Machine-learning estimates, not calculations

ML-estimated HSE06 predicts that Bi occupying one Si site next to C occupying one Si site in zinc-blende SiGe (F-43m) (an ordered alloy) (remark: shallow levels aren't counted) has a (+1/-1) level measured from the valence band maximum of 0.97 eV.